Crystal & Space group & Theory & Electron work function [eV] \\
\hline
(011̄4) Dy₂NH₂ surface & P3̄m1 & ML-r²SCAN & 2.30 \\